A fitted model's guesses for materials that may not exist

According to ML-r2SCAN, amorphous Si67Al33 oxynitride with 45% N (remark: a learned potential made the glass) has a static dielectric constant ε0 of 7.39.